- LiCrC2 (space group Fd-3m): ML-DFT (r2SCAN) predicted band gap 0.00 eV
- rhombohedral Mo₂Mn₄ZnSn (space group R3̄m), (011̄5) facet: ML-DFT (r2SCAN) surface energy 1.69 J/m2
- Cs10YSb3Br4 (space group P1): ML-hybrid DFT (HSE06) predicted band gap 1.60 eV
- cubic PtGaSb (space group F4̄3m): ML-DFT (r2SCAN) plasma frequency 5.82 eV
- La-terminated La₂SiO₅(010) with a Cu(111) overlayer: ML-r2SCAN+rVV10 with HSE06 band edges electron barrier 2.51 eV
- film of BaCl₂(001) (Pnma) on LiPb(101̄1) (R3̄m): ML-r2SCAN+rVV10 (remark: this method failed a lab check) work of separation 0.62 J/m²
- junction between GaAs₁₋ₓSbₓ (x = 0.125) and GaAs₁₋ₓPₓ (x = 0.1875) (substrate: AlAs₀.₈₇₅P₀.₁₂₅(001)): ML-HSE06 with spin–orbit coupling (remark: this method failed a lab check) hole barrier from the first layer into the second 0.29 eV
- Na3PaCl7 (space group Cm): ML-r2SCAN+rVV10 mean electron mass 22.7 m_e
- glassy tungsten-copper (67 at.% W and 33 at.% Cu): ML-DFT (r2SCAN) (remark: a learned potential made the glass; the modulus is about 15% above a fully relaxed glass's) Young's modulus 182 GPa
- film of InSe(0001) (P6̄m2) on TiO₂(100) (P4₂/mnm): ML-r2SCAN+rVV10 (remark: this method failed a lab check) work of separation 0.21 J/m²
- rhombohedral Y₈Sn₃Se₄S (space group R3̄m): ML-DFT (r2SCAN) energy of formation -1.65 eV/atom
- tetragonal Rb₂MgOs₂O₇ (space group I4/mmm): ML-DFT (r2SCAN) mean electron mass 1.04 m_e
- tetragonal LiYPd₆B (space group P4₂/mmc): ML-DFT (r2SCAN) predicted band gap 0.00 eV
- Cr2FeCo3 (space group Pma2): ML-DFT (r2SCAN) plasma frequency 2.94 eV
- film of BaGeO₃(001) (P2₁2₁2₁) on ZnSnP₂(110) (I4̄2d), fit 2: ML-r2SCAN+rVV10 (remark: this method failed a lab check) work of separation 0.67 J/m²
- rhombohedral Sr₂Rh₃Ga (space group R3̄m), (101̄1) facet: ML-DFT (r2SCAN) work function 2.42 eV
- tetragonal Cu₄TiSe₄ (space group I4̄2m), (001) facet: ML-r2SCAN+D4 surface energy 0.45 J/m2
- monoclinic Cu₂InRuO₆ (space group C2/c): ML-DFT (r2SCAN) electronic permittivity by r2SCAN 8.9
- Ir4Bi3Sb2Se3 (space group R3): ML-r2SCAN+rVV10 shear modulus 72 GPa
- monoclinic Lu₂TiO₅ (space group C2/c): ML-r2SCAN+U (remark: without LO-TO splitting) top optical phonon 771 cm-1
- triclinic Sc₂Al₂WBr₂O₈ (space group P1), Va_{O} center: ML-r2SCAN with HSE06 band edges (remark: further charges may be stable) transition level above valence band (+1/0) 2.53 eV
- orthorhombic YScSe₃ (space group Imm2): ML-DFT (r2SCAN) hole mass 0.52 m_e
- tetragonal RbPtY₆ (space group P4/mmm): ML-DFT (r2SCAN) shear modulus 16.9 GPa
- Li3Zn2F7 (space group Cmc21): ML-r2SCANh electronic permittivity 2.13